compound  symmetry  functional  result
RbAsF6 (rubidium hexafluoroarsenate)  R-3m  ML-r²SCAN shifted to the HSE06 gap  Abbe number 106
AsNdSZn  R3m  ML-DFT (r2SCAN)  cohesive energy 4.20 eV/atom
orthorhombic Ru2Si(010) grown on cubic NaBr(100)  -  ML-r²SCAN+rVV10  shortest distance across 2.75 Å
K2Sr5Zn4As4S10  I-4  ML-r²SCAN shifted to the HSE06 gap  predicted onset above band gap 0.393 eV